CuZn$_{10}$Sc$_2$As$_5$S$_{22}$ in #160 by ML-DFT-r2SCAN => hole effective mass m$_h$* 3.02 m_e
BiTl$_3$F$_6$ in #225 by ML-DFT-r2SCAN => hole effective mass m$_h$* 1.20 m_e
K3Bi2V3O12 in C2/c by ML-DFT-r2SCAN => hole effective mass m$_h$* 4.2 m_e
Na4Mg3CdH12 in Cmm2 by ML-DFT-r2SCAN => hole effective mass m$_h$* 1.18 m_e
SrYLiSeS2 in Cmcm by ML-r²SCAN+rVV10 => hole effective mass m$_h$* 0.89 m_e
CdBaCl$_4$ in #111 by ML-r²SCAN+rVV10 => hole effective mass m$_h$* 3.13 m_e
Ru$_2$DySr$_3$O$_9$ in #194 by ML-DFT-r2SCAN => hole effective mass m$_h$* 5.5 m_e
NbAc$_2$NaO$_6$ in #12 by ML-DFT-r2SCAN => hole effective mass m$_h$* 2.91 m_e
RbMgPO4 in Pnma by ML-DFT-r2SCAN => hole effective mass m$_h$* 4.2 m_e
AlZnSeS in #24 by ML-DFT-r2SCAN => hole effective mass m$_h$* 0.87 m_e
Li$_2$Na$_2$Ba$_3$Ge$_2$N$_6$ in #5 by ML-DFT-r2SCAN => hole effective mass m$_h$* 2.72 m_e
CuTlSr$_2$O$_6$ in #14 by ML-r²SCAN+U => hole effective mass m$_h$* 3.22 m_e
Cs2AgPO4 in Pmn21 by an ML model of a calculation of effective masses (r²SCAN on HSE06's structure, without spin-orbit coupling) => direction-averaged hole mass 3.23 m_e
PdCrSrRaO$_6$ in #148 by ML-r²SCAN+U => hole effective mass m$_h$* 4.2 m_e
HgCu$_2$Ga$_3$SmCa$_2$O$_{11}$ in #1 by ML-DFT-r2SCAN => hole effective mass m$_h$* 1.99 m_e
Al$_3$DyO$_6$ in #72 by ML-DFT-r2SCAN => hole effective mass m$_h$* 1.93 m_e
Cd2RuCl6 in Pnnm by ML-r²SCAN+rVV10 => hole effective mass m$_h$* 6.8 m_e
Rb4Si2Sn10HgAs2 in P21/m by ML-r²SCAN+rVV10 => hole effective mass m$_h$* 0.46 m_e
Cs4HCl2F in P2/m by ML-r²SCAN+rVV10 => hole effective mass m$_h$* 9.9 m_e
MoNaFr$_2$Br$_6$ in #225 by ML-r²SCAN+U+rVV10 => hole effective mass m$_h$* 2.53 m_e
Ag$_2$Te$_2$Se$_5$ in #46 by ML-r²SCAN+rVV10 => hole effective mass m$_h$* 0.48 m_e
Cu2GeO4 in I41/a by ML-r²SCAN+U => hole effective mass m$_h$* 6.5 m_e
C$_8$H$_9$NO$_3$ in #4 by ML-r²SCAN+rVV10 => hole effective mass m$_h$* 7.4 m_e
N$_2$ZnTiO$_6$ in #146 by ML-DFT-r2SCAN => hole effective mass m$_h$* 2.85 m_e
Na4AlNH4 in Pca21 by ML-r²SCAN+rVV10 => hole effective mass m$_h$* 6.3 m_e
RuSr$_3$NaO$_6$ in #167 by ML-r²SCAN+U => hole effective mass m$_h$* 7.0 m_e
strontium zincate in #62 by ML-r²SCAN, without spin-orbit coupling, averaged at 300 K, over all directions => direction-averaged hole mass 2.27 m_e
NbCrYO$_7$ in #161 by ML-r²SCAN+rVV10, averaged at 300 K => direction-averaged hole mass 5.8 m_e
Li8MgCo3Ge2O14 in P2 by ML-r²SCAN+U => hole effective mass m$_h$* 6.8 m_e
La$_5$Hg$_3$Na$_3$O$_{12}$ in #6 by ML-DFT-r2SCAN => hole effective mass m$_h$* 4.3 m_e
MnCa$_2$I$_6$ in #162 by ML-r²SCAN+U+rVV10 => hole effective mass m$_h$* 1.70 m_e
SnBe$_2$F$_8$ in #55 by ML-DFT-r2SCAN => hole effective mass m$_h$* 15.2 m_e